Learned estimates of DFT results for known or invented materials (not first-principles results):

Calculations on Te and La on each other's sites in LaCrTeO₆ (P3̄1c, No. 163) (charge: 0) with ML-r2SCAN yield a swap energy ΔE_swap for two nearby atoms of 5.29 eV. Calculations on the a-B₂Si₂O₇/SiGe interface with ML-r2SCAN with hybrid band edges (remark: a learned potential made the glass; this method failed a lab check) yield a conduction band offset (CBO, the insulator relative to the semiconductor) of 4.00 eV. Calculations on the (110) surface of Sr2Ni(SeO3)3 (P-1) with an ML model of the study of adsorption in HSE06+D4 (starting from r2SCAN's structures) yield an E_ads of H₂O (HSE06+D4) of -0.85 eV. With ML-r2SCAN+rVV10 with HSE06 band edges, we obtain for Re(0001) on NaCl(001) (rock salt structure) a φ_Bn of 2.85 eV. Calculations on a Pd₂Ga contact to BeTe(110) with ML-r2SCAN yield an energy per unit interface area of 0.99 J/m^2. With ML-r2SCAN, we obtain for ScIn(PO₄)₂ (I4̄m2, No. 119) an electron band mass of 0.57 m_0. With ML-HSE06 + SOC, we obtain for In0.0625Ga0.9375Sb/GaAs0.0625Sb0.9375 on GaSb(001) (remark: this method failed a lab check) a conduction band step from the first layer to the second layer of -0.03 eV. With ML-r2SCAN+U, we obtain for Sr₆Pt₂Fe₂O₁₃ (Pc, No. 7) a predicted bandgap of 1.76 eV. With ML-r2SCAN, we obtain for the (010) surface plane of Fe₂Rh₂O₅ (Pmc2₁, No. 26) (from the bulk band edges) an IP of 4.89 eV. Calculations on amorphous Si52Al44Ta4 oxide with ML-HSE06 (remark: a learned potential made the glass) yield a predicted E_gap (incl. tail states) of 5.57 eV. Calculations on In0.4375Ga0.5625As0.625P0.375/GaP on GaP(001) with ML-HSE06 + SOC (remark: this method failed a lab check) yield a conduction band step from the first layer to the second layer of 0.33 eV. Calculations on Cu₂NiZnO₄ (C2/m, No. 12) with ML-r2SCAN yield a bulk modulus of 167 GPa. With ML-r2SCAN, we obtain for the (100) surface of Sr2Tl2ZnTi3O12 (Cm) a surface energy per unit area of 1.02 J/m^2. Calculations on the (112̄) surface plane of La₃HfNb₃CdN₁₀ (Pm, No. 6) with ML-r2SCAN yield an IP of 4.32 eV. Calculations on a substitutional In impurity at the Sn site (In_Sn) in CdSnAsP (I2₁2₁2₁, No. 24) with ML-HSE06 (remark: further charges may be stable) yield a (0/-1) acceptor level above the valence band of 0.02 eV. With an ML model of the study of adsorption in HSE06 (starting from r2SCAN's structures), we obtain for the (100) surface plane of K₁₂Al₂O₅ (F4̄3m, No. 216) a ΔE_ads(CO) at the HSE06 level of -0.48 eV.